Approximate values: calculated results with some random noise added.

Result for the v_O–N_O pair in o-hafnium(IV) oxide (Pca21) (remark: N_O–v_O(+5) may not be converged; a level of N_O–v_O may be missing), approximate HSE06 hybrid DFT level, (+5/+3) transition level above the valence band: about 1.51 eV.
Approximate HSE06 hybrid DFT predicts the complex binding energy (Fermi level at the host's own trapped hole's level, isolated defects minus complex) for the N_O–Ca_Hf pair in monoclinic hafnium(IV) oxide (P21/c) (remark: the host may rearrange around Ca_Hf–N_O(+5); Ca_Hf–N_O(+5) may not be converged; the host may rearrange around Ca_Hf(0); the host may rearrange around N_O(+6); N_O(+6) may not be converged) to be 1.73 eV.
Result for the B_C–B_C pair in diamond (carbon), approximate HSE06 hybrid DFT level, complex binding energy (neutral pair from neutral constituents, isolated defects minus complex): 1.57 eV.
Question: For a vacancy of O next to a vacancy of O in alpha-quartz SiO2 (P3221) (remark: v_O–v_O(+4) may not be converged; v_O–v_O(+2) may not be converged), what is the (+4/+2) transition level above the valence band in approximate HSE06 hybrid DFT? Answer: about 2.36 eV.
Result for a Σ27(115) cobalt grain boundary with hydrogen segregated to interstitial positions 1 and 3 and phosphorus to the tight substitutional position, approximate r2SCAN meta-GGA level, GB segregation energy E_seg per defect: about -0.4 eV.
Result for Ge on Zr's site next to Sc on Zr's site in monoclinic ZrO2 (P21/c), approximate HSE06 hybrid DFT level, complex binding energy (Ge_Zr^{0} + Sc_Zr^{-1} ⇌ (Ge_Zr–Sc_Zr)^{-1}, isolated defects minus complex): about 0.16 eV.
With approximate r2SCAN meta-GGA, the complex binding energy (Al_Sn^{0} + In_Sn^{-1} ⇌ (Al_Sn–In_Sn)^{-1}, isolated defects minus complex) for the In_Sn–Al_Sn pair in cassiterite (tin(IV) oxide) is -0.13 eV.
The short answer is that the approximate r2SCAN+rVV10 work of separation W_sep for hexagonal zinc (0001) covered by cubic Cu3Au (111) is 2.02 J/m2.
Estimated valence band offset (barrier for holes) for the ML tungsten disulfide–a-Si0.9Mg0.1O1.9 interface (remark: a learned potential made the glass; this method failed its lab check) (approximate r2SCAN with hybrid band edges): 4.48 eV.
In approximate HSE06 hybrid DFT, the ΔEm for 3D migration associated with diffusion of the N_O-v_O complex in tetragonal strontium titanium trioxide (I4/mcm, q=+1) (remark: The test that the top is a first-order saddle didn't settle) is about 1.64 eV.
The table lists the approximate r2SCAN meta-GGA GB segregation energy E_seg per defect for the Ru (10-14) GB co-doped with C (interstitial positions 1 and 2) and S (small-volume substitutional position) as -1.2 eV.
In the case of monolayer hafnium diselenide stacked on monolayer tin monosulfide, the electron barrier from SnS into HfSe2 from approximate r2SCAN+rVV10 with HSE06 band edges is about -1.67 eV.
We consider diffusion of the Al_Ru-v_Ru complex in hcp elemental ruthenium (P63/mmc), for which the approximate r2SCAN meta-GGA activation energy for diffusion (Ea) is about 5.20 eV.
